Machine-learning estimates, not calculations

estimated r2SCAN+rVV10 gives Pnnm FeAs2(001) on I41/amd TbVO4(110) a work of separation of 1 J m⁻². estimated r2SCAN+rVV10 gives P63/mmc Ti3Al(10-10) on Fd-3m NdPt2(111) a work of separation of 4 J m⁻².